crystal	space group	case	functional	remark	result
Sb	R-3m	dilute Se solute	ML-r²SCAN+rVV10	-	enthalpy of solution from the pure element -0.07 eV
TcFe<sub>2</sub>S<sub>4</sub>	Fd-3m, cubic	-	ML-r²SCAN+U and HSE06	-	static k value 17.0
PbTiS<sub>3</sub>	Pnma, orthorhombic	-	ML-r²SCAN	-	electron effective mass m* 1.12 mₑ
Si<sub>4</sub>ScS<sub>8</sub>	Cm, monoclinic	-	ML-r²SCAN+rVV10	-	predicted band gap 0.96 eV
CaPtSi2	Cmcm	-	ML-r²SCAN	-	electrical resistivity at 300 K 21.9 micro-ohm cm
indium(III) phosphide (InP)	P6<sub>3</sub>mc, hexagonal	In<sub>P</sub> center	ML-r²SCAN with HSE06 band edges	further charges may be stable	ε(0/+) − E<sub>v</sub> 0.54 eV
Zn<sub>3</sub>TeS<sub>2</sub>	Cc, monoclinic	O<sub>S</sub> center, at the defect's most favorable μ limit	ML-r²SCAN+rVV10 with HSE06 band edges	further charges may be stable	formation energy ΔE<sub>f</sub> with the Fermi level at the center of the bandgap 0.74 eV
Y2Cu7Ag3	P6/mmm	(0001) surface	ML-r²SCAN	-	energy of chlorine adsorption with the regularized-restored SCAN (r²SCAN) functional -2.42 eV
Ca2Cd3Sn7H6S18	P-1	-	ML-r²SCAN	-	ion-clamped dielectric constant 6.63
Li2Pt(OH)6	P-3	-	ML-r²SCAN and r²SCAN+rVV10	-	static k value 6.6
Sr2AlSbS5	P-3m1	-	ML-TASK	-	predicted band gap 2.06 eV
BaLa<sub>2</sub>Mg<sub>15</sub>	Pm-3, cubic	-	ML-r²SCAN	-	compression modulus 35.1 GPa
Zn2Te3O8	C2/c	N on Te's site	ML-r²SCAN with HSE06 band edges	further charges may be stable	ε(-/0) − E<sub>v</sub> 1.61 eV
BaCa3SnN4	Cm	-	ML-r²SCANh	without LO-TO splitting	highest phonon wavenumber at q = 0 (without LO–TO splitting) 635 cm⁻¹
Ca<sub>2</sub>MgMoO<sub>6</sub>	P2<sub>1</sub>/c, monoclinic	-	ML-r²SCAN	-	effective mass of a hole (m*<sub>h</sub>) 5.8 mₑ
Ni4Pd4Fe	I4/mmm	-	ML-r²SCAN	-	predicted band gap 0.00 eV